1. F2 I1 Pb1 Tl1 (space group P2_1/m): ML-r2SCAN+rVV10 electron density of states mass 0.81 m_e
2. BYNO (space group C2/m): ML-r2SCAN+U electron density of states mass 1.73 m_e
3. C18H16N2CuS2 (space group Cc): ML-r2SCAN+rVV10 electron density of states mass 10.7 m_e
4. As1 Cd1 Er1 O1 (space group P4/nmm): ML-r²SCAN electron density of states mass 0.45 m_e
5. Br1 H14 N1 O2 P11 (space group P-1): ML-r2SCAN+rVV10 electron density of states mass 3.9 m_e
6. BaMnGa4O8 (space group F-43m): ML-r2SCAN+U electron density of states mass 0.29 m_e
7. H19C16N4Cl (space group R32): ML-r2SCAN+rVV10 electron density of states mass 8.5 m_e
8. Li3SbSe4 (space group I-42m): ML-r2SCAN+rVV10 electron density of states mass 1.10 m_e
9. Ba3 O5 Ti1 (space group I4/mcm): ML-r2SCAN+rVV10 electron density of states mass 2.19 m_e
10. Al1 Co2 La1 O5 (space group Pbam): ML-r2SCAN+U electron density of states mass 3.1 m_e
11. Ge2 Pa1 Rb3 Se9 (space group Cmmm): ML-r²SCAN electron density of states mass 5.7 m_e
12. ordered K0.5Na0.5I (space group R-3m): ML-r2SCAN+rVV10 electron density of states mass 0.31 m_e
13. KInTeCl6 (space group P-31c): ML-r2SCAN+rVV10 electron density of states mass 6.1 m_e
14. Li3PuO4 (space group P-3c1): ML-r²SCAN electron density of states mass 16.0 m_e
15. As1 Cu1 F10 Na2 (space group P4_222): ML-r²SCAN electron density of states mass 20.0 m_e
16. K2 Na2 O13 Sm4 Ta2 (space group C2/c): ML-r²SCAN electron density of states mass 2.9 m_e
17. C11H12Cl2N2Se2 (space group Fdd2): ML-r2SCAN+rVV10 electron density of states mass 6.4 m_e
18. layered perovskite Li2La2Ti3O10: ML-r²SCAN electron density of states mass 1.30 m_e
19. K2Co9Ag4Br16F8 (space group C2/m): ML-r2SCAN+U electron density of states mass 9.7 m_e
20. F2 Fr5 O4 Tc1 (space group Amm2): ML-r²SCAN electron density of states mass 0.77 m_e
21. F8 Mo1 Ti1 (space group Cmmm): ML-r2SCAN+U electron density of states mass 10.6 m_e
22. Ba1 Cr1 O6 Sr2 (space group C2/m): ML-r2SCAN+U electron density of states mass 4.1 m_e
23. F2 H9 I1 N2 O12 Zn1 (space group P-1): ML-r2SCAN+rVV10 electron density of states mass 2.49 m_e
24. Na3 O4 Rb3 Se6 Ta1 (space group Ama2): ML-r2SCAN+rVV10 electron density of states mass 3.0 m_e
25. H2 K2 N5 Ru1 (space group P2_12_12_1): ML-r²SCAN electron density of states mass 9.2 m_e
26. O7H7Br2N (space group P21/c): ML-r2SCAN+rVV10 electron density of states mass 6.5 m_e
27. La2CuInSe4 (space group Cmcm): ML-r2SCAN+rVV10 electron density of states mass 1.27 m_e
28. F5 Ga1 Mg1 (space group P2_1): ML-r²SCAN electron density of states mass 0.57 m_e
29. C12H30IFrN6O6 (space group R-3): ML-r2SCAN+rVV10 electron density of states mass 0.72 m_e
30. Br1 H1 O1 Se1 (space group Pnma): ML-r²SCAN electron density of states mass 2.8 m_e
31. Np1 O4 Ra1 (space group C2/m): ML-r²SCAN electron density of states mass 6.8 m_e
32. Bi1 In1 Te3 (space group R3m): ML-r2SCAN+rVV10 electron density of states mass 0.55 m_e